Predictions of a model fitted to DFT for materials that may not exist (not simulated directly)

a (100)-oriented ZnSnS$_2$O$_8$ surface (C2/m) (from the bulk band edges) was studied in ML-hybrid DFT (HSE06), where its ionization potential equals 8.63 eV. a (01$\bar{1}$1)-oriented Cd$_2$SrAs$_2$ surface (P$\bar{3}$m1) (from the bulk band edges) was studied in ML-DFT (r2SCAN), where its ionization potential equals 3.90 eV. a (001)-oriented Al$_2$Sr$_3$O$_6$ surface (I4/mmm) (from the bulk band edges) was studied in ML-hybrid DFT (HSE06), where its ionization potential equals 4.48 eV. Within ML-r²SCAN+rVV10, a (100)-oriented HfNa$_8$Sb$_4$ surface (Fd$\bar{3}$m) (from the bulk band edges) is found to have an ionization potential of 3.40 eV. Within ML-hybrid DFT (HSE06), a (103)-oriented Sr$_2$CaO$_3$ surface (Immm) (from the bulk band edges) is found to have an ionization potential of 4.55 eV. a (112)-oriented FeAgF$_4$ surface (I4/mcm) (from the bulk band edges) was studied in ML-DFT (r2SCAN), where its ionization potential equals 7.06 eV. The (100) surface of SrPt2S3 (P41212) (from the bulk band edges) was studied in ML-DFT (r2SCAN), where its ionization potential equals 4.62 eV. Within ML-DFT (r2SCAN), a (100)-oriented V$_4$ZnO$_{11}$ surface (C2/m) (from the bulk band edges) is found to have an ionization potential of 8.75 eV. a (10$\bar{1}$3)-oriented Co$_4$In$_6$TaCa$_4$O$_{20}$ surface (P$\bar{3}$m1) (from the bulk band edges) was studied in ML-r²SCAN+U, where its ionization potential equals 5.03 eV. Within ML-hybrid DFT (HSE06), the (012) surface of Bi4TeS5 (P21/m) (from the bulk band edges) is found to have an ionization potential of 5.75 eV. Within ML-hybrid DFT (HSE06), a (10$\bar{1}$)-oriented Sc$_5$SmN$_6$ surface (C2/m) (from the bulk band edges) (remark: 4f levels left out) is found to have an ionization potential of 3.89 eV. The (11-1) surface of Ba2Pd(AsO4)2 (C2/m) (from the bulk band edges) was studied in ML-DFT (r2SCAN), where its ionization potential equals 5.14 eV. a (001)-oriented AlBiBa$_2$Te$_5$ surface (P$\bar{4}$2m) (from the bulk band edges) was studied in ML-hybrid DFT (HSE06), where its ionization potential equals 5.47 eV. a (10$\bar{1}$)-oriented Al$_{31}$Ge$_{16}$BS$_{16}$ surface (P2) (from the bulk band edges) was studied in ML-hybrid DFT (HSE06), where its ionization potential equals 5.42 eV. The (101) surface of Ca3Sc2O6 (C2221) (from the bulk band edges) was studied in ML-DFT (r2SCAN), where its ionization potential equals 4.94 eV. Within ML-DFT (r2SCAN), a (102)-oriented BeCoC$_4$N$_4$ surface (P4$_2$/mcm) (from the bulk band edges) is found to have an ionization potential of 6.88 eV. a (0001)-oriented W$_4$V$_2$CaS$_{12}$ surface (P$\bar{3}$1m) (from the bulk band edges) was studied in ML-hybrid DFT (HSE06), where its ionization potential equals 3.34 eV. Within ML-hybrid DFT (HSE06), a (100)-oriented BaCu$_2$P$_4$O$_{16}$ surface (C2/m) (from the bulk band edges) is found to have an ionization potential of 9.11 eV. a (110)-oriented AgSc$_4$As$_6$O$_{24}$ surface (P$\bar{1}$) (from the bulk band edges) was studied in ML-DFT (r2SCAN), where its ionization potential equals 7.99 eV. a (010)-oriented ScBaN$_2$ surface (Cmce) (from the bulk band edges) was studied in ML-DFT (r2SCAN), where its ionization potential equals 1.92 eV. Within ML-hybrid DFT (HSE06), a (011)-oriented TaIn$_2$Cl$_6$ surface (P$\bar{1}$) (from the bulk band edges) is found to have an ionization potential of 5.61 eV. a (10$\bar{1}$0)-oriented K$_2$Se$_2$O$_7$ surface (P$\bar{3}$m1) (from the bulk band edges) was studied in ML-DFT (r2SCAN), where its ionization potential equals 7.33 eV. a (01$\bar{1}$5)-oriented BaCo$_2$Sb$_2$O$_8$ surface (R$\bar{3}$) (from the bulk band edges) was studied in ML-hybrid DFT (HSE06), where its ionization potential equals 7.01 eV. Within ML-hybrid DFT (HSE06), a (111)-oriented AlRhO$_3$ surface (C2/m) (from the bulk band edges) is found to have an ionization potential of 6.53 eV. Within ML-hybrid DFT (HSE06), the (101) surface of Mn2GeO4 (Pnma) (from the bulk band edges) is found to have an ionization potential of 5.37 eV. Within ML-hybrid DFT (HSE06), the (100) surface of Ba3Co4O9 (P-1) (from the bulk band edges) is found to have an ionization potential of 4.67 eV. Within ML-r²SCAN+U, a (110)-oriented CoCa$_2$Si$_2$O$_7$ surface (C2/c) (from the bulk band edges) is found to have an ionization potential of 5.77 eV. Within ML-DFT (r2SCAN), a (110)-oriented Sc$_2$S$_3$ surface (I4$_1$/amd) (from the bulk band edges) is found to have an ionization potential of 5.95 eV. Within ML-DFT (r2SCAN), a (01$\bar{1}$2)-oriented Nd$_2$O$_2$Se surface (P$\bar{3}$m1) (from the bulk band edges) (remark: 4f levels left out) is found to have an ionization potential of 5.12 eV. a (001)-oriented MnS$_2$O$_5$ surface (C2/c) (from the bulk band edges) was studied in ML-hybrid DFT (HSE06), where its ionization potential equals 6.92 eV. Within ML-hybrid DFT (HSE06), a (10$\bar{1}$1)-oriented SnMnF$_6$ surface (R$\bar{3}$) (from the bulk band edges) is found to have an ionization potential of 8.80 eV. a (110)-oriented GaPtAgO$_4$ surface (Imma) (from the bulk band edges) was studied in ML-DFT (r2SCAN), where its ionization potential equals 5.49 eV.